Values estimated by a neural network for real and hypothetical materials:

[ML-r2SCAN] Mn3PdC (P-3m1) (remark: probably metallic, and in good metals electrons carry most of the heat): minimum lattice thermal conductivity = 1.24 W/m-K
[ML-r2SCAN] VAu₃Ga₂ (P4/mmm, tetragonal) (remark: probably metallic, and in good metals electrons carry most of the heat): minimum lattice thermal conductivity = 0.523 W/m-K
[ML-r2SCAN] Au₄RuPt₂ (R3̄m, rhombohedral) (remark: probably metallic, and in good metals electrons carry most of the heat): minimum lattice thermal conductivity = 0.569 W/m-K
[ML-r2SCAN] Y₃Pd₂In (P4/mmm, tetragonal) (remark: probably metallic, and in good metals electrons carry most of the heat): minimum lattice thermal conductivity = 0.573 W/m-K
[ML-r2SCAN+U] BaMn₃Sn₂IrO₁₁ (P2₁2₁2₁, orthorhombic): minimum lattice thermal conductivity = 1.26 W/m-K
[ML-r2SCAN] Y₄Sc₄Rh₂Se₃S₃ (P6̄m2, hexagonal) (remark: probably metallic, and in good metals electrons carry most of the heat): minimum lattice thermal conductivity = 0.85 W/m-K
[ML-r2SCAN] BaGaAlO₄ (C2, monoclinic): minimum lattice thermal conductivity = 0.99 W/m-K
[ML-r2SCAN] Sc₅Pd₂Ca (I4/mcm, tetragonal) (remark: probably metallic, and in good metals electrons carry most of the heat): minimum lattice thermal conductivity = 0.574 W/m-K
[ML-r2SCAN] CoGa₂Se₂S₂ (C2, monoclinic): minimum lattice thermal conductivity = 0.655 W/m-K
[ML-r2SCAN] HgGaAlGeAs4 (I-4): minimum lattice thermal conductivity = 0.649 W/m-K
[ML-r2SCAN] ScAu₄Zn₃ (I4/mmm, tetragonal) (remark: probably metallic, and in good metals electrons carry most of the heat): minimum lattice thermal conductivity = 0.555 W/m-K
[ML-r2SCAN] Zr6MnGa (Pm-3) (remark: probably metallic, and in good metals electrons carry most of the heat): minimum lattice thermal conductivity = 0.749 W/m-K
[ML-r2SCAN] ScNiIrAl5 (Imm2) (remark: probably metallic, and in good metals electrons carry most of the heat): minimum lattice thermal conductivity = 1.10 W/m-K
[ML-r2SCAN+rVV10] BiGaO₂ (P1, triclinic) (remark: probably metallic, and in good metals electrons carry most of the heat): minimum lattice thermal conductivity = 0.747 W/m-K
[ML-r2SCAN] Pt₂MgSi (Immm, orthorhombic) (remark: probably metallic, and in good metals electrons carry most of the heat): minimum lattice thermal conductivity = 0.774 W/m-K
[ML-r2SCAN] LiTa₃O₈ (Ibam, orthorhombic): minimum lattice thermal conductivity = 1.36 W/m-K
[ML-r2SCAN] LuAl₅Ag₉ (Pmc2₁, orthorhombic) (remark: probably metallic, and in good metals electrons carry most of the heat): minimum lattice thermal conductivity = 0.710 W/m-K
[ML-r2SCAN] Li₃Co₇Ni₃P₇ (P3̄m1, trigonal) (remark: probably metallic, and in good metals electrons carry most of the heat): minimum lattice thermal conductivity = 1.50 W/m-K
[ML-r2SCAN] In₂AsTe (P6₃/mmc, hexagonal) (remark: probably metallic, and in good metals electrons carry most of the heat): minimum lattice thermal conductivity = 0.448 W/m-K
[ML-r2SCAN+rVV10] LaTeS₄ (C2/m, monoclinic): minimum lattice thermal conductivity = 0.438 W/m-K
[ML-r2SCAN] Ba3IrAs10 (Pmmm) (remark: probably metallic, and in good metals electrons carry most of the heat): minimum lattice thermal conductivity = 0.467 W/m-K
[ML-r2SCAN] LuV₆Ni₆ (P6/mmm, hexagonal) (remark: probably metallic, and in good metals electrons carry most of the heat): minimum lattice thermal conductivity = 1.24 W/m-K
[ML-r2SCAN] Er₄ScW₃S₁₃ (C2/m, monoclinic) (remark: probably metallic, and in good metals electrons carry most of the heat): minimum lattice thermal conductivity = 0.684 W/m-K
[ML-r2SCAN] O₃Mo₂Pd (P4/mmm, tetragonal) (remark: probably metallic, and in good metals electrons carry most of the heat): minimum lattice thermal conductivity = 1.25 W/m-K